Within ML-r²SCAN, titanium in palladium at 650 K is found to have a free energy change per solute atom on segregation from the bulk to grain boundaries of -0.02 eV.